Ca₄MgCo in C2/c, #15 | ML-r2SCAN | quasi-static Q_LSPR (−ε_1/ε_2) at 633 nm: 1.07